| crystal | space group | theory | ZPE [meV/atom] |
|---|---|---|---|
| La2NiPoO6 | P2_1/c, monoclinic | ML-r²SCAN+U | 49.6 |
| Al2In4Fe8O21 | C2221 | ML-r²SCAN | 68.8 |
| K2SnF6 | P-3m1, trigonal | ML-r²SCAN | 43.7 |
| Th3Au3Sb4 | I-43d, cubic | ML-r²SCAN | 18.7 |
| Sr5N2Se2 | C2/m | ML-r²SCAN+rVV10 | 30.4 |
| TaAl2InMo4N4 | P6_3/mmc, hexagonal | ML-r²SCAN | 60.2 |
| Ag2MnMoO6 | R3 | ML-r²SCAN+U | 61.3 |
| Sr5Zn2N4 | Cmce | ML-r²SCAN | 39.6 |
| Nb2CP | P63/mmc | ML-r²SCAN | 59.6 |
| YInS3 | Cmc2_1, orthorhombic | ML-r²SCAN+rVV10 | 35.9 |
| Cs3RhH6 | Fm-3m, cubic | ML-r²SCAN | 118 |
| CdHgRuS | P-1, triclinic | ML-r²SCAN+rVV10 | 29.2 |
| HfZrIrO6 | P-31c, trigonal | ML-r²SCAN | 66.1 |
| Er2Cu(SO4)2(TeO3)2 | P-1, triclinic | ML-r²SCAN | 79 |
| Ca3CdPb5O14 | P321, trigonal | ML-r²SCAN | 54.8 |
| Pr3WO6F3 | P6_3/m, hexagonal | ML-r²SCAN | 59.0 |
| TbTaO4 | I41/amd | ML-r²SCAN | 65.8 |
| Rb2CuTaTe4 | Fddd | ML-r²SCAN | 18.1 |
| ScAlF6 | Fm-3m, cubic | ML-r²SCAN | 61.5 |
| NdZnAsO | P4/nmm, tetragonal | ML-r²SCAN | 37.9 |
| C6H4N2S4 | P2_1/c, monoclinic | ML-r²SCAN+rVV10 | 159 |
| Ba3TlIrO6 | R-3c, rhombohedral | ML-r²SCAN | 45.7 |
| Ca2AlSbS5 | C2/c | ML-r²SCAN+rVV10 | 38.4 |
| LiBeAsSe3 | Cm, monoclinic | ML-r²SCAN | 40.4 |
| LaInNb2O8 | P-1, triclinic | ML-r²SCAN | 64.8 |
| MnSi2Bi6Pb2S20 | P4_2/mnm, tetragonal | ML-r²SCAN | 34.7 |
| Fr3Cs2InO7 | P4/mmm | ML-r²SCAN | 38.9 |
| Cu4FeSn2S7 | C2, monoclinic | ML-r²SCAN | 36.3 |
| SnAs2O6 | C2/m | ML-r²SCAN+U | 75 |
| BaMg2(PO4)2 | R-3, rhombohedral | ML-r²SCAN | 89 |
| Ni(BF4)F | P4/n, tetragonal | ML-r²SCAN | 78 |
| CoV2O6 | P42/mnm | ML-r²SCAN+U | 71.9 |